Estimated by a model fitted to DFT

With surrogate r2SCAN+rVV10, we obtain for Bi$_2$Ru$_2$O$_7$(111)/Cs$_2$GeF$_6$(111) (remark: this method failed a lab check: work of separation) an interfacial work of separation of 0.3 J m⁻². Calculations on P21/m MoTe2(001) on I4/mmm Mn2Au(110) with surrogate r2SCAN+rVV10 yield an interfacial work of separation of 1 J m⁻². With surrogate r2SCAN+rVV10, we obtain for RuO$_2$(110)/NbC(100) an interfacial work of separation of 2.1 J m⁻². With surrogate r2SCAN+rVV10, we obtain for Pca21 ZrO2(100) on Fd-3m MgSc2S4(100) an interfacial work of separation of 1.5 J m⁻². With surrogate r2SCAN+rVV10, we obtain for Pm-3m CsHgF3(100) on P63mc CdSe(11-20) an interfacial work of separation of 1 J m⁻². With surrogate r2SCAN+rVV10, we obtain for Fd-3m Bi2Ru2O7(110) on P42/mnm GeO2(100) (remark: this method failed a lab check: work of separation) an interfacial work of separation of 1.2 J m⁻². With surrogate r2SCAN+rVV10, we obtain for Ir(111)/PtGe(001) an interfacial work of separation of 3.1 J m⁻². With surrogate r2SCAN+rVV10, we obtain for TiSb$_2$(112)/ZrS(001) an interfacial work of separation of 0.6 J m⁻². Calculations on VTc(111)/t-HfO$_2$(101) with surrogate r2SCAN+rVV10 (remark: this method failed a lab check: work of separation) yield an interfacial work of separation of 2.1 J m⁻². Calculations on NdTe(100)/Ti$_2$C(100) with surrogate r2SCAN+rVV10 yield an interfacial work of separation of 1.6 J m⁻². With surrogate r2SCAN+rVV10, we obtain for β-Co(110)/GaAs(110) (remark: this method failed a lab check: work of separation) an interfacial work of separation of 2.3 J m⁻². With surrogate r2SCAN+rVV10, we obtain for the zinc blende-type BN(110)–Ca(111) interface (remark: this method failed its lab check) an interfacial work of separation of 1.5 J m⁻². With surrogate r2SCAN+rVV10, we obtain for Au(100)/cubic LaAlO$_3$(110) (remark: this method failed a lab check: work of separation) an interfacial work of separation of 0.9 J m⁻². Calculations on RbHoO$_2$(10-14)/SrMoO$_4$(112) with surrogate r2SCAN+rVV10 yield an interfacial work of separation of 0.9 J m⁻². With surrogate r2SCAN+rVV10, we obtain for HfSi(001)/Pt(110) an interfacial work of separation of 5 J m⁻². With surrogate r2SCAN+rVV10, we obtain for Cmcm CrB(111) on P63/mmc Nb2GaC(0001) an interfacial work of separation of 5.2 J m⁻². With surrogate r2SCAN+rVV10, we obtain for Mo$_2$GaC(10-12)/CaCrO$_4$(100) (remark: this method failed a lab check: work of separation) an interfacial work of separation of 1.4 J m⁻². With surrogate r2SCAN+rVV10, we obtain for ZrB$_2$(11-20)/Ca(100) an interfacial work of separation of 2.4 J m⁻². With surrogate r2SCAN+rVV10, we obtain for BaMoO$_3$(100)/TiB(210) an interfacial work of separation of 3.3 J m⁻². With surrogate r2SCAN+rVV10, we obtain for AuZn(100)/cubic C(111) (remark: this method failed a lab check: work of separation) an interfacial work of separation of 2.8 J m⁻². With surrogate r2SCAN+rVV10, we obtain for VTc(110)/Mo$_2$C(101) an interfacial work of separation of 4.8 J m⁻². Calculations on the BaO-ended BaZrO$_3$(001)–Y(0001) interface with surrogate r2SCAN+rVV10 (remark: this method failed a lab check: a work of adhesion's change between two substrates) yield an interfacial work of separation of 1.3 J m⁻². Calculations on Fm-3m PaAs(100) on Pm-3m CoGa(111) with surrogate r2SCAN+rVV10 yield an interfacial work of separation of 3.5 J m⁻². Calculations on TbAs(100)/Ir$_2$Si(001) with surrogate r2SCAN+rVV10 yield an interfacial work of separation of 2.4 J m⁻².